Machine-learning estimates, not calculations

Within ML-r2SCAN+rVV10, Fm3̄m Al(111) grown on P6₃/mmc Hf(101̄1) is found to have a work of separation of 3.14 J/m². P6₃/mmc Zr(101̄0) grown on Pnma Ni₃B(001) was studied in ML-r2SCAN+rVV10, where its work of separation equals 5.72 J/m². C2/m Pt₃Si(111̄) grown on P4₂/mnm TaO₂(100) was studied in ML-r2SCAN+rVV10, where its work of separation equals 2.13 J/m². Within ML-r2SCAN+rVV10, Fm3̄m BaSe(100) grown on P2₁/c Ag₂SiS₃(001) is found to have a work of separation of 0.75 J/m². Within ML-r2SCAN+rVV10, Im3̄m Nb(111) grown on Fd3̄m LuRh₂(111) is found to have a work of separation of 4.59 J/m². Within ML-r2SCAN+rVV10, C2/m TiO(201) grown on Fm3̄m LaS(100) is found to have a work of separation of 1.6 J/m². P6/mmm YSi₂(101̄0) grown on Pbca ZnSb(100) was studied in ML-r2SCAN+rVV10 (remark: this method failed a lab check: work of separation), where its work of separation equals 0.82 J/m². Within ML-r2SCAN+rVV10, Fm3̄m K₂PtCl₆(110) grown on F4̄3m InSb(100) is found to have a work of separation of 0.26 J/m².